Estimates, from a fitted model

ML-estimated dielectric constant:
Tb2CoGaO6 (terbium cobalt gallium oxide): 16
SrCa2Ge2Te7 (P-42_1m, no. 113): 15
Ba1.96Ca0.04YbNbCe0.018O6.04: 35
IrF4 (iridium fluoride): 4.8
RbMg0.5Ca0.5F3 (rubidium magnesium calcium fluoride): 7.3
HoCdO3 (holmium cadmium oxide): 15
EuBe2P2: 14
AsH7PdC2O8: 5.3
NbPF8: 6.5
GdSnTaO6 (gadolinium tin tantalum oxide): 20
BaPNO2: 11
TaSi9Br15O13: 4.2
Sr5Nb2Sb2O15: 25
Zr5SrPbO12 (zirconium strontium lead oxide): 36
CuV2H8CN2O5: 7.1
Cs3N: 11